Machine-learning estimates, not calculations

{"compound": "monoclinic HfO₂", "space_group": "P2₁/c", "system": "Hf-Si pair (Hfᵢ–Si_Hf)", "method": "ML-predicted hybrid DFT (HSE06)", "remark": "shallow levels aren't counted", "Ec − ε(3+/2+) [eV]": 2.35}
{"compound": "4H-SiC", "system": "vanadium-on-Si substitution complexed with a Pd-on-C substitution", "method": "ML-hybrid DFT (HSE06)", "pairing energy for (Pd_C-vanadium_Si)⁰ from Pd_C⁰ + vanadium_Si⁰ (positive means attraction) [eV]": 1.52}
{"compound": "GaN", "system": "Be-P pair (Beᵢ–P_Ga)", "method": "estimated hybrid DFT (HSE06)", "pairing energy for (P_Ga-Beᵢ)⁰ from P_Ga⁰ + Beᵢ²⁺ + 2 e⁻ (positive means attraction) [eV]": 1.6}
{"compound": "α-Al₂O₃", "system": "Co-P pair (Coᵢ–P_O)", "method": "ML-estimated hybrid DFT (HSE06)", "pairing energy for (P_O-Coᵢ)⁴⁺ from P_O²⁺ + Coᵢ²⁺ (positive means attraction) [eV]": -0.32}